| Crystal | Space group | Functional | Result |
|---|---|---|---|
| RbTlFe2Cl8 | C2/m | ML-r2SCAN+U+rVV10 shifted to the HSE06 gap | refractive index at 589 nm 1.86 |
| Fm-3m La(111) covered by I4/mmm In(110) | - | ML-r2SCAN+rVV10 | contact potential 0.78 eV |